Ba3NTe (221) surface in #221
functional: ML-r²SCAN+rVV10
γ_surf: 0.37 J m⁻²

RaIn2P2 in P21/m, (100) surface
functional: ML-r²SCAN+rVV10
γ_surf: 0.72 J m⁻²